Machine-learning estimates, not calculations

Task: estimate the ML-r2SCAN+rVV10 result for Fm-3m TaC(100) on Fm-3m InTe(110).
Answer: work of separation W_sep 1.1 J/m2

Q: What does ML-r2SCAN+rVV10 give for a Te2O5 (001)/SnNb2O6 (100) stack?
A: The work of separation W_sep is 0.51 J/m2.

Q: What does ML-r2SCAN+rVV10 give for KBr (001) with a Pd (001) overlayer (remark: this method failed a lab check: a work of adhesion's change between two substrates)?
A: The work of separation W_sep is 0.64 J/m2.

Task: estimate the ML-r2SCAN+rVV10 result for a KHoS2 (0001)/Ba2ZnN2 (101) stack.
Answer: work of separation W_sep 1.06 J/m2

Q: What does ML-r2SCAN+rVV10 give for a SmRh (110)/Pt2Te3 (0001) stack?
A: The work of separation W_sep is 1.62 J/m2.

Q: What does ML-r2SCAN+rVV10 give for a Pt2B (0001)/cubic C (100) stack (remark: this method failed a lab check: work of separation)?
A: The work of separation W_sep is 3.87 J/m2.

Q: What does ML-r2SCAN+rVV10 give for a Rh (100)/KN3 (112) stack (remark: this method failed a lab check: work of separation)?
A: The work of separation W_sep is 0.82 J/m2.

Task: estimate the ML-r2SCAN+rVV10 result for a FePt (001)/CeO2 (111) stack (remark: this method failed a lab check: work of separation).
Answer: work of separation W_sep 2.54 J/m2

Task: estimate the ML-r2SCAN+rVV10 result for PtSi (011) with a K (110) overlayer (remark: this method has passed no lab check, and failed one on pairs that react).
Answer: work of separation W_sep 1.44 J/m2

Q: What does ML-r2SCAN+rVV10 give for Cmcm TiSi2(021) on R-3m SmSI(0001) (remark: this method failed a lab check: work of separation)?
A: The work of separation W_sep is 0.23 J/m2.

Task: estimate the ML-r2SCAN+rVV10 result for P-31m Ta2N(0001) on Fd-3m YRh2(111).
Answer: work of separation W_sep 4.12 J/m2

Task: estimate the ML-r2SCAN+rVV10 result for a ZrS (001)/Pt2Ge3 (201) stack.
Answer: work of separation W_sep 0.89 J/m2

Task: estimate the ML-r2SCAN+rVV10 result for a Ca (111)/LiGa (111) stack.
Answer: work of separation W_sep 1.06 J/m2

Task: estimate the ML-r2SCAN+rVV10 result for Fd-3m LaMg2(100) on P63/mcm Ta5N6(0001).
Answer: work of separation W_sep 2.57 J/m2

Task: estimate the ML-r2SCAN+rVV10 result for a TmAu (111)/FeAl3Si2 (001) stack.
Answer: work of separation W_sep 2.96 J/m2

Q: What does ML-r2SCAN+rVV10 give for a CaWO4 (112)/ε-GaSe (0001) stack?
A: The work of separation W_sep is 0.25 J/m2.